Estimated by a model fitted to DFT

We ran estimated HSE06 on the nearest-neighbour pair of C on the O sublattice and the Se_O substitutional defect in tetragonal SrTiO3 and found that its binding energy of the +8 complex is 0.1 eV.

When one Y atom in place of a host Hf atom next to substitutional Sn on the Hf site in HfO2 (Pca21) is calculated with estimated HSE06, the Fermi-level-dependent binding energy at mid-gap is 0.07 eV.

When Al on O's site next to F on O's site in α-Al2O3 is calculated with ML-predicted HSE06, the binding energy of the complex formed via Al_O(+1) + F_O(+1) → Al_O–F_O(+2) is 0.09 eV.

We ran ML-HSE06 on the first-neighbour pair formed by the Be-on-Ga substitution and Si at a site normally held by N in wurtzite GaN and found that its binding energy (positive if they attract) (Be_Ga(-1) + Si_N(+1) → Be_Ga–Si_N(0)) is 1.37 eV.

We ran ML-HSE06 on Mg on Si's site next to Se on Si's site in 4H-SiC and found that its association energy for Mg_Si(-2) + Se_Si(0) → Mg_Si–Se_Si(-2) is 0.45 eV.

When the nearest-neighbour pair of Zn substituting for Mo and one Sc atom in place of a host Mo atom in 2H-MoS2 is calculated with ML-predicted HSE06, the energy gain upon Sc_Mo(-1) + Zn_Mo(-2) → Sc_Mo–Zn_Mo(-3) is -0.42 eV.

We ran ML-estimated HSE06 on the nearest-neighbour pair of Si substituting for N and an interstitial Mn atom in c-BN and found that its binding energy (positive if they attract) (Si_N(-1) + Mn_i(0) → Si_N–Mn_i(-1)) is 0.98 eV.

When Be at a site normally held by Zr directly beside Sn occupying one Zr site in monoclinic ZrO2 (P21/c) is calculated with ML-predicted HSE06, the binding energy in the neutral charge state is 0.43 eV.

When Ca occupying one Al site paired with the Cl_i defect at nearest-neighbour distance in wurtzite AlN is calculated with surrogate HSE06, the binding energy (Fermi level at mid-gap) is 1.08 eV.

We ran ML-HSE06 on W in place of one Zr atom beside Mg at a Hf site in Hf0.5Zr0.5O2 in hafnia's polar orthorhombic form, with Hf and Zr in alternate (001) planes and found that its binding energy (Fermi level at mid-gap) is 0.93 eV.

When the Al_Si-N_O pair in quartz (SiO2) (P3221) is calculated with ML-estimated HSE06, the binding energy (positive if they attract) (between neutral defects) is 1.55 eV.

When Pt at a site normally held by C paired with one Ni atom in an interstitial position at nearest-neighbour distance in diamond (C) is calculated with ML-HSE06, the binding energy evaluated at the conduction band's bottom is 1.74 eV.

We ran surrogate HSE06 on the Al_Ti-La_Ti pair in rutile TiO2 (P42/mnm) and found that its binding energy of the neutral pair is 0.83 eV.

We ran ML-predicted HSE06 on the first-neighbour pair formed by Be occupying one Zn site and the Mg-on-In substitution in InGaZnO4 (P2/m) (an ordered alloy) and found that its binding energy in the neutral charge state is 0.18 eV.

We ran ML-estimated HSE06 on an As atom occupying a Ca site next to interstitial O in CaF2 (Fm-3m) and found that its binding energy (positive if they attract) (As_Ca(+1) + O_i(-2) → As_Ca–O_i(-1)) is 2.54 eV.